# Properties predicted by machine learning for known or invented materials

ML-DFT-r2SCAN predicts that Ti₆MnIn₂ in No. 229 has a spectral position of the reflectivity minimum of 512 nm. ML-DFT-r2SCAN predicts that MoNiCuZn in F-43m has a spectral position of the reflectivity minimum of 537 nm. ML-DFT-r2SCAN predicts that La₂Ag₄Ru₃Ga in No. 115 has a spectral position of the reflectivity minimum of 487 nm. ML-DFT-r2SCAN predicts that ScMnPdIn in No. 216 has a spectral position of the reflectivity minimum of 462 nm. ML-DFT-r2SCAN predicts that Ti₅MoAl₂ in No. 38 has a spectral position of the reflectivity minimum of 482 nm. ML-DFT-r2SCAN gives TaV₂Ti in No. 123 a spectral position of the reflectivity minimum of 508 nm. ML-DFT-r2SCAN gives Ba₂Au₄Zn₃Sn in No. 115 a spectral position of the reflectivity minimum of 652 nm. ML-DFT-r2SCAN predicts that La3Ti2Ni4Ge5Pd2 in C2/m has a spectral position of the reflectivity minimum of 517 nm. ML-DFT-r2SCAN gives Ti₆Ba₂C in No. 12 a spectral position of the reflectivity minimum of 480 nm. ML-DFT-r2SCAN gives SnRhZn₄ in No. 12 a spectral position of the reflectivity minimum of 483 nm. ML-r2SCAN+rVV10 predicts that La₆SnSb₅ in No. 12 has a spectral position of the reflectivity minimum of 563 nm. ML-DFT-r2SCAN gives SrCaSn₂ in No. 51 a spectral position of the reflectivity minimum of 533 nm. ML-DFT-r2SCAN predicts that Rh3MgIr8 in P3m1 has a spectral position of the reflectivity minimum of 543 nm. ML-DFT-r2SCAN gives Sc₃Si₂Ni₆Sn₄ in No. 64 a spectral position of the reflectivity minimum of 444 nm. ML-DFT-r2SCAN gives CaSi₂Pd₂Pt₃Rh₇ in No. 160 a spectral position of the reflectivity minimum of 497 nm. ML-r2SCAN+rVV10 gives BaSrRhBi in No. 160 a spectral position of the reflectivity minimum of 482 nm. ML-DFT-r2SCAN gives FrBa₃LiAmIr₆O₁₈ in No. 8 a spectral position of the reflectivity minimum of 628 nm. ML-DFT-r2SCAN predicts that PtAuIn2 in P-3m1 has a spectral position of the reflectivity minimum of 476 nm. ML-r2SCAN+rVV10 gives CrNi₅ in No. 11 a spectral position of the reflectivity minimum of 467 nm. ML-r2SCAN+U predicts that SrCrS3 in P4/mmm has a spectral position of the reflectivity minimum of 543 nm. ML-DFT-r2SCAN predicts that Ba₅La₈Ga₇Rh₇ in No. 166 has a spectral position of the reflectivity minimum of 574 nm. ML-DFT-r2SCAN gives LaCoNiAs₂ in No. 129 a spectral position of the reflectivity minimum of 554 nm. ML-DFT-r2SCAN gives Mg₂Ti₂AlAu₆ in No. 166 a spectral position of the reflectivity minimum of 495 nm. ML-DFT-r2SCAN gives Y3Zn2In3 in Cmcm a spectral position of the reflectivity minimum of 459 nm.